* CoSi₂(110) on Ag₂F(011̄1): ML-r2SCAN+rVV10 minimum atom–atom distance between film and substrate 1.79 Å
* Zn2Al2Se5 (P21), (001) surface, from the bulk band edges: ML-DFT-r2SCAN conduction band minimum below the vacuum level 3.71 eV
* Ca2 Fe1 Ga4 Mn3 (P4̄m2): ML-DFT-r2SCAN cohesive energy of the solid 3.32 eV per atom
* Al16 Ir7 Re6 (Fm3̄m): ML-DFT-r2SCAN volume scaling exponent of the magnetic moment 3.80
* Mn4 O9 Se3 Sn2 (P4/mmm): ML-r2SCAN+rVV10 vibrational energy at 0 K 57.2 meV atom⁻¹
* C3 Ge1 Nb4 (P6₃/mmc): ML-DFT-r2SCAN vibrational free energy at 50 K 62.7 meV atom⁻¹
* La3 N6 Ti2 (I4/mmm), (001) surface: ML-DFT-r2SCAN isotropic surface stress f (tensile positive) 1.66 N/m
* ordered Sn₀.₂₅Ge₀.₂₅Si₀.₅ (I4̄2d): ML-r2SCAN shifted to the HSE06 gap lowest photon energy with direct absorption coefficient α_dir ≥ 1 μm⁻¹ 1.90 eV
* Mg7ZrSn3Au13 (Pm): ML-DFT-r2SCAN imaginary part of the interband dielectric function at 3 eV 9.4
* SrMn2P2 (Cc), at 300 K: ML-DFT-r2SCAN thermal diffusivity of the lattice 1.94 mm²/s
* I-42d MgGeP2(001) on P-3m1 La2O2Se(01-11): ML-r2SCAN+rVV10 minimum atom–atom distance between film and substrate 1.80 Å
* Al5 Ge2 Hf2 Os1 Rh2 (Pnma): ML-DFT-r2SCAN energy of the lowest non-ferromagnetic order relative to the ferromagnetic state 1 meV per magnetic atom